{"formula": "P4/mmm TiAlN2(001) [rock salt (100)] on Pm-3m Na3OCl(100)", "xc": "ML-r2SCAN+rVV10", "remark": "this method failed a lab check", "work of interfacial separation [J/m^2]": 1.8}
{"formula": "amorphous SiAlYON (24.1 at.% Si, 10.1 at.% Al, 1.8 at.% Y, 60.2 at.% O and 3.8 at.% N)", "xc": "an ML model of a learned potential", "mass per unit volume [g/cm^3]": 2.5}
{"formula": "Al1 Ca1 Ge1 H1", "sg": "P6_3mc, no. 186", "xc": "ML-r²SCAN", "bulk modulus K [GPa]": 56}
{"formula": "N4 Sc4 Ti1", "sg": "I4/m, no. 87", "case": "(001) face", "xc": "ML-GGA-PBEsol", "γ_surf [J/m^2]": 1.4}
{"formula": "Ge₀.₆₅Ga₀.₂Ta₀.₁₅Ox glass", "xc": "ML-r²SCAN", "remark": "a learned potential made the glass", "static relative permittivity": 8}
{"formula": "amorphous Zn64Ge15W12Ga9 oxide", "xc": "ML-r2SCAN with HSE06's shift", "remark": "a learned potential made the glass; this method failed a lab check", "predicted Tauc optical gap [eV]": 3.5}
{"formula": "CaY4Al5", "sg": "P4/mmm", "xc": "ML-r²SCAN", "plasma energy ħω_p [eV]": 3.4}
{"formula": "H2 Rh2 Sr1", "sg": "P-3m1, no. 164", "case": "(0001) face", "xc": "ML-r²SCAN", "workfunction [eV]": 2.2}
{"formula": "amorphous S-As-Te (18 at.% As and 13 at.% Te, balance S)", "xc": "ML-r2SCAN with HSE06's shift", "remark": "a learned potential made the glass; this method failed a lab check", "predicted Tauc optical gap [eV]": 1.5}
{"formula": "4H-SiC(0001) covered by TiNi2Ga", "xc": "ML-r²SCAN", "interfacial energy [J/m^2]": 1.7}
{"formula": "Sc5 Se5 Te1", "sg": "C2/m, no. 12", "xc": "ML-vdW-DF3-opt2", "ΔHf [eV per atom]": -1.7}
{"formula": "Cd2SeTe(001) covered by TiSb2", "xc": "ML-r2SCAN with HSE06 band edges", "remark": "this method failed a lab check", "electron Schottky barrier [eV]": 0.0}